Machine-learning estimates, not calculations

We ran ML-estimated r²SCAN+rVV10 on I4mm Pb2ZrTiO6(100) [perovskite (110)] on Fm-3m LaP(100) and found that its work of separation is 1.12 J/m².
When P-6m2 WC(11-20) on Fm-3m InTe(111) is calculated with ML-estimated r²SCAN+rVV10, the work of separation is 1.93 J/m².
When cubic TiTc(110) on top of monoclinic LaTaO4(100) is calculated with ML-estimated r²SCAN+rVV10 (remark: this method failed a lab check: work of separation), the work of separation is 1.54 J/m².
We ran ML-estimated r²SCAN+rVV10 on the Hf(0001)–OsO2(110) interface (remark: this method has passed no lab check, and failed one on pairs that react) and found that its work of separation is 5.16 J/m².